Estimates, from a fitted model

Product: LaNi2P1.76Ge0.24
ML-estimated Debye temperature: 482 K